# Properties predicted by machine learning for known or invented materials (not simulated directly)

Crystal & Space group & Theory & Refractive index at long wavelengths \\
\hline
Y2Bi4S9 & P-3c1 & ML-r2SCAN+rVV10 shifted to the HSE06 gap & 3.03 \\
trigonal potassium rubidium platinum fluoride KRbPtF$_6$ & P312, no. 149 & ML-r2SCAN shifted to the HSE06 gap + spin-orbit coupling & 1.482 \\
triclinic manganese(III) metaphosphate & P$\bar{1}$, no. 2 & ML-r2SCAN shifted to the HSE06 gap & 1.64 \\
tetragonal rubidium potassium magnesium arsenide RbKMg$_2$As$_2$ & P4mm, no. 99 & ML-r2SCAN shifted to the HSE06 gap + spin-orbit coupling & 2.53 \\
Zr3Se2SO3 & P312 & ML-r2SCAN+rVV10 shifted to the HSE06 gap & 2.76 \\
HfSn2PtO5 & P2/c & ML-r2SCAN shifted to the HSE06 gap & 2.51 \\
monoclinic yttrium oxyhydroxide & - & ML-r2SCAN shifted to the HSE06 gap & 1.81 \\
orthorhombic Bi3 I2 Li1 O4 & Amm2, no. 38 & ML-r2SCAN shifted to the HSE06 gap & 2.43 \\
Mg7GeH14PdF34 & C2/c & ML-r2SCAN shifted to the HSE06 gap & 1.422 \\
triclinic Y$_3$Au$_3$Bi$_4$ intermetallic & P$\bar{1}$, no. 2 & ML-r2SCAN shifted to the HSE06 gap & 5.19 \\
cubic Li6 O5 P1 Re1 & F$\bar{4}$3m, no. 216 & ML-r2SCAN shifted to the HSE06 gap & 2.17 \\
USb2O6 & C2/m & ML-r2SCAN+U shifted to the HSE06 gap & 2.23 \\
rhombohedral Ba7 Bi1 P6 Rb1 Sn3 & R3, no. 146 & ML-r2SCAN+rVV10 shifted to the HSE06 gap & 3.04 \\
orthorhombic B6 Cl1 Na2 O10 Rb1 & Pnma, no. 62 & ML-r2SCAN shifted to the HSE06 gap & 1.548 \\
KNa(SH)2 & C2/m & ML-r2SCAN+rVV10 shifted to the HSE06 gap & 1.73 \\
tetragonal Cd1 Ge2 O7 Sr2 & P$\bar{4}$2$_1$m, no. 113 & ML-r2SCAN shifted to the HSE06 gap & 1.74 \\
hexagonal Ce3 Ge1 Li1 S7 & P6$_3$, no. 173 & ML-r2SCAN shifted to the HSE06 gap & 2.31 \\
rhombohedral gallium carbide Ga$_4$C$_3$ & R$\bar{3}$m, no. 166 & ML-r2SCAN shifted to the HSE06 gap & 2.93 \\
rhombohedral Fr2 O12 S3 Zr1 & R$\bar{3}$m, no. 166 & ML-r2SCAN shifted to the HSE06 gap & 1.64 \\
cubic ordered In$_{0.125}$Al$_{0.875}$As & F$\bar{4}$3m, no. 216 & ML-r2SCAN shifted to the HSE06 gap + spin-orbit coupling & 2.90 \\
orthorhombic barium lithium scandium sulfide BaLiScS$_3$ & Cmcm, no. 63 & ML-r2SCAN shifted to the HSE06 gap & 2.34 \\
trigonal cesium rubidium tin arsenide CsRbSn$_2$As$_2$ & P3m1, no. 156 & ML-r2SCAN+rVV10 shifted to the HSE06 gap & 3.08 \\
Cs6Ba2Sr4Tl3F21 & P-1 & ML-r2SCAN shifted to the HSE06 gap & 1.562 \\
monoclinic Cu1 O9 P3 & Cc, no. 9 & ML-r2SCAN shifted to the HSE06 gap & 1.95 \\
monoclinic As2 Cu1 O8 Sr1 & C2/m, no. 12 & ML-r2SCAN+U shifted to the HSE06 gap & 2.15 \\
triclinic Cu3 Mn5 O12 S3 W2 & P1, no. 1 & ML-r2SCAN shifted to the HSE06 gap & 2.39 \\
monoclinic Cs2 N6 O18 Th1 & P2$_1$/c, no. 14 & ML-r2SCAN shifted to the HSE06 gap & 1.64 \\
triclinic ordered Hf$_{0.5}$Zr$_{0.5}$O$_2$ & P$\bar{1}$, no. 2 & ML-r2SCAN shifted to the HSE06 gap & 2.10 \\
BiKF4 & I41/a, no. 88 & ML-r2SCAN shifted to the HSE06 gap + spin-orbit coupling & 1.67 \\
monoclinic potassium magnesium fluoride K$_2$Mg$_3$F$_8$ & C2/m, no. 12 & ML-r2SCAN shifted to the HSE06 gap & 1.370 \\
tetragonal cesium lead hydride Cs$_2$PbH$_4$ & I4/mmm, no. 139 & ML-r2SCAN+rVV10 shifted to the HSE06 gap & 2.00 \\
monoclinic Br4 Cs2 F2 Pu1 & C2/m, no. 12 & ML-r2SCAN+rVV10 shifted to the HSE06 gap & 1.77 \\